A fitted model's guesses for possibly hypothetical materials.

- P2WO6 (Pbcn, orthorhombic): ML-r2SCAN+U predicted band gap 1.80 eV
- CsAgH3 (I4/mmm): ML-r2SCAN+rVV10 K0 18.5 GPa
- β-Ta2N(0001)/triclinic HfZrO4(110) [baddeleyite (110)] interface: ML-r2SCAN+rVV10 with HSE06 band edges (remark: this method failed a lab check) Schottky barrier height for electrons 1.08 eV
- a-SiB0.724 (mass density 2.215 g cm⁻³): ML-DFT (r2SCAN) (remark: a learned potential made the glass) dielectric constant κ (static) 19.5
- Ga2HfO5 (C2/c, monoclinic), (001) surface plane: ML-DFT (r2SCAN) surface energy 1.19 J/m2
- crystalline ScC deposited on Al2O3, interfacial oxygen 7 nm⁻²: ML-DFT (r2SCAN) (remark: a learned potential made the glass) work of separation with slabs frozen at the interface geometry 2.26 J/m2
- NdTlP6Pd3S9 (P2_1/c, monoclinic): ML-r2SCAN+rVV10 E_form -0.64 eV atom⁻¹
- NbAl3 on diamond(001): ML-DFT (r2SCAN) energy per unit interface area 4.08 J/m2
- YGa6 on α-Ga2O3(0001): ML-r2SCAN with HSE06 band edges (remark: this method failed a lab check) Schottky barrier height for electrons 0.53 eV
- HfAl3Ag5Pd6Pt5 (P-6m2, hexagonal): ML-DFT (r2SCAN) modulus of rigidity (G) 54 GPa
- Ca2SiS4 (P2_1/m, monoclinic), S_{i} defect: ML-hybrid DFT (HSE06) (remark: further charges may be stable) donor level (1+/0) above Ev 0.53 eV
- Bi2SnTe4 (R-3m, rhombohedral), (0001) surface plane, from the bulk band edges: ML-r2SCAN+rVV10 ionization potential (IP) 5.00 eV
- K2Sc2PaSe6 (C2/m, monoclinic): ML-hybrid DFT (HSE06) predicted band gap 1.81 eV
- Ba2SnS4 (Pnma, orthorhombic): ML-DFT (r2SCAN) conduction-band effective mass 0.67 m_e
- BaAu2Sn (R-3m, rhombohedral): ML-DFT (r2SCAN) predicted band gap 0.00 eV
- Cs4Ca3Br10 (I4/mmm, tetragonal): ML-r2SCAN+rVV10 conduction-band effective mass 0.41 m_e
- P63/mmc VP(10-10) on P21/c La2SiO5(010): ML-r2SCAN+rVV10 (remark: this method failed a lab check) work of separation (WoS) 0.81 J/m2
- Ba2TeO5 (C2, monoclinic), Ba diffusion via vacancies, ion charge: 2, path: the easiest: ML-HSE06 on a learned potential's paths migration energy barrier 0.94 eV
- Mo3Ir deposited on ZrO2: ML-DFT (r2SCAN) (remark: a learned potential made the glass; this method failed a lab check) effective work function (EWF) 4.13 eV
- Sn-terminated SrSnO3(010)–Ir(111) interface: ML-r2SCAN+rVV10 (remark: this method failed a lab check) interfacial cleavage energy 2.06 J/m2
- VW3Fe8 (C2/m): ML-r2SCAN+U K0 202 GPa
- Ba4Nb14O23 (Cmmm, orthorhombic), V_{O}^× defect, O-rich conditions: ML-DFT (r2SCAN) ΔEf 5.61 eV
- GdF3 (Pnma, orthorhombic), 300 K: ML-DFT (r2SCAN) lattice contribution to thermal conductivity in the isotopically pure limit 3.9 W/m·K
- a-Sn18.2Zn7.9W5.9Ga2.4O65.6: ML-r2SCAN+rVV10 (remark: a learned potential made the glass) ρ 6.43 g/cm³